ML estimates for possibly hypothetical materials

Calculations on AsTeI (P2_1/c) with ML-HSE06 hybrid DFT yield an estimated bandgap energy of 1.62 eV.